Properties predicted by machine learning for known or invented materials (not calculations)

1. neodymium gallate (NdGaO$_{3}$) (R3c): ML-DFT (r2SCAN) ρ 7.44 g/cc
2. ArRb$_{6}$P$_{4}$W (P1): ML-r2SCAN with spin–orbit coupling energy separation of the spin-split valence bands 2.37 meV
3. Ta3C2Sb2 (R-3m): ML-DFT (r2SCAN) ω$_{p}$,max 5.58 eV
4. CsBiCuCl$_{5}$ (C2/c): ML-r2SCAN with spin–orbit coupling r2SCAN E$_{g}$ w/ SOC 0.85 eV
5. SrAl$_{2}$As$_{2}$O$_{7}$ (R32): ML-DFT (r2SCAN) equivalent Debye temperature for the first phonon frequency moment 770 K
6. Ir$_{6}$RhPd$_{5}$ (Immm): ML-DFT (r2SCAN) electron spin polarisation at ε$_{F}$ 0 %
7. Ba$_{3}$Pt$_{4}$In$_{4}$ (Immm): ML-DFT (r2SCAN) ratio of absorption cross-section to particle volume for a small sphere suspended in water at wavelengths of 700 to 1350 nm 6.65 μm²/μm³
8. SrMo$_{2}$O$_{5}$ (P2/m): ML-DFT (r2SCAN) site magnetic moment (max.) 0.79 μ_B
9. Ca$_{2}$SnSe$_{4}$ (Ama2): ML-r2SCAN with spin–orbit coupling conduction-band spin splitting 0.0 meV
10. cubic HfC(100) deposited on trigonal CaZn$_{2}$As$_{2}$(0001): ML-r2SCAN+rVV10 with HSE06 band edges (remark: this method failed a lab check) p-type Schottky barrier height 0.07 eV
11. Ba$_{2}$La$_{2}$Si$_{2}$Ag$_{2}$Te$_{4}$Se$_{5}$ (P2$_{1}$/c): ML-r2SCAN+rVV10 vibrational free energy at 298 K -50 meV per atom
12. MgCr$_{2}$O$_{5}$ (Cmcm): ML-r2SCAN+U E(lowest non-FM order) − E(FM) -6 meV per magnetic atom
13. Ti12Nb5Cr3SbO48 (P21/m): ML-r2SCAN with spin–orbit coupling energy separation of the spin-split valence bands 0.00 meV
14. MgIrAgIn (F-43m): ML-DFT (r2SCAN) d(log moment)/d(log volume) 3.11
15. AsRhZn3 (C2/m): ML-DFT (r2SCAN) interband contribution to ε$_{2}$ at 5 eV 10.4
16. V2PaKO8 (P-3m1): ML-r2SCAN shifted to the HSE06 gap refractive index for 589 nm light polarised parallel to the c-axis 1.92
17. Ni$_{2}$(TeO$_{3}$)(TeO$_{4}$) (Cm): ML-hybrid DFT (HSE06) estimated direct band gap 3.53 eV
18. MnH2PbCl6 (Pc): ML-r2SCAN+rVV10 and r2SCAN polaron effective mass m*$_{p}$ (electron) 4.8 m_0
19. amorphous Fe53B35La12 oxide: ML-r2SCAN with HSE06's shift (remark: a learned potential made the glass; this method failed a lab check) refractive index (633 nm) 1.911
20. Ag2GaSe3 (Cc): ML-r2SCAN+rVV10 root mean square (RMS) electron velocity on the Fermi surface 2.78 ×10⁵ m/s
21. TaPdCrMn (Pmn2$_{1}$): ML-DFT (r2SCAN) speed of sound (transverse waves) 2.56 km s⁻¹
22. Mg$_{2}$Ni$_{7}$Al$_{3}$ (P2/m): ML-DFT (r2SCAN) interband contribution to ε$_{2}$ at 0.5 eV 92
23. I2ScPd4Ga3 (P-4m2): ML-DFT (r2SCAN) product of bulk resistivity and mean free path (ρ$_{0λ}$) along the optimal axis 16.7 ×10⁻¹⁶ Ω m²
24. RbScSiS$_{4}$ (P2$_{1}$): ML-r2SCAN shifted to the HSE06 gap optical absorption edge at 10 μm⁻¹ (direct transitions only) 3.99 eV
25. Sr$_{4}$ScC$_{5}$O$_{15}$ (C2/m): ML-r2SCAN+U ω$_{p}$,max 0.73 eV
26. SrLaNbVO6 (Pc): ML-r2SCAN+U shifted to the HSE06 gap photovoltaic efficiency limit of a 0.5 μm film from direct optical transitions 21.8 %
27. Sr17Mg2Zn32Pt21Au7 (P-4m2): ML-DFT (r2SCAN) negative of the ratio of the real to the imaginary part of the permittivity at 633 nm 0.57
28. Sr$_{4}$Bi$_{3}$NiO$_{12}$ (Im-3m): ML-r2SCAN+U electron spin polarisation at ε$_{F}$ 5 %
29. Zr3Au3ZnIn2 (Cm): ML-DFT (r2SCAN) Fermi-level density of states 0.384 per eV per atom
30. Mn$_{2}$MoTi$_{2}$O$_{8}$ (P1): ML-r2SCAN+U magnetisation μ$_{0M}$ 0.019 T
31. HfZr3USe5 (Fmmm): ML-DFT (r2SCAN) reflectivity (633 nm) 50.7 %
32. FeCoScAl (Pmmm): ML-DFT (r2SCAN) magnetisation μ$_{0M}$ 0.045 T